Estimates, from a fitted model

# ML-estimated Debye temperature [K]; ML-estimated shear modulus [GPa]; ML-estimated formation enthalpy [eV/atom]
europium strontium nickel arsenide Eu0.7Sr0.3Ni1.95As2 = 240 37.6 -0.74
barium copper arsenide Ba2Cu6As5 (I4/mmm, no. 139) = 240 32.5 -0.45
Fe6TeS12 = 520 96 -0.48
Ni0.5Fe0.8Ge0.6V0.1 = 360 58 -0.21
LiSO3 = 380 16.9 -1.87
BaSbCu = 250 31.4 -0.75
Zr(TeO4)2 = 490 80 -1.79
gold platinum telluride Au0.6Pt0.4Te2 = 180 25.0 -0.15
tantalum niobium germanide TaNb2Ge = 290 78 -0.30
MnGeIr = 280 62 -0.35
Co-Re-Mo compound CoReMo = 410 135 -0.06
YCdAu4 = 190 36.0 -0.50
BaGd2 = 130 11.9 -0.02
Br0.1Pb0.9 = 99 10.1 -0.17
samarium cobalt germanide SmCoGe2 = 320 48.1 -0.66
cobalt chromium tungsten carbide Co5.99Cr0.01W6C = 410 143 -0.07